Estimates for ideal, clean interfaces

ML-estimated r2SCAN+rVV10 predicts that TlCl(100) on CaMoO4(001) has a W_sep of 0.3 J/m^2.
ML-estimated r2SCAN+rVV10 predicts that P42/mnm MnF2(100) on P42/mnm ZnF2(100) has a W_sep of 1.5 J/m^2.
ML-estimated r2SCAN+rVV10 predicts that TaMoN(001) on LaSeF(10-12) (remark: this method failed a lab check: work of separation) has a W_sep of 1 J/m^2.
ML-estimated r2SCAN+rVV10 gives Ti2N(111) on ThTe(110) a W_sep of 2.4 J/m^2.
ML-estimated r2SCAN+rVV10 predicts that P-4m2 InGaAs2(100) [zincblende (110)] on F-43m InP(100) has a W_sep of 1.4 J/m^2.
ML-estimated r2SCAN+rVV10 predicts that YGe3(001) on NaInSe2(01-12) (remark: this method failed a lab check: work of separation) has a W_sep of 0.7 J/m^2.
ML-estimated r2SCAN+rVV10 gives P-3m1 TiSe2(0001) on P4/mmm NbIr(101) a W_sep of 1.7 J/m^2.
ML-estimated r2SCAN+rVV10 predicts that HoAs(100) on Rb2O(111) (remark: this method failed a lab check: work of separation) has a W_sep of 0.4 J/m^2.
ML-estimated r2SCAN+rVV10 gives P-6m2 WC(11-20) on Pm-3m TbMg(110) a W_sep of 3.2 J/m^2.
ML-estimated r2SCAN+rVV10 predicts that TeO2(100) on FeSe2(001) has a W_sep of 0.5 J/m^2.
ML-estimated r2SCAN+rVV10 gives Ti3Al(0001) on Fe3Si(111) a W_sep of 3.9 J/m^2.
ML-estimated r2SCAN+rVV10 gives P-6m2 MoC(10-10) on Pm-3m MgAu(100) a W_sep of 2.9 J/m^2.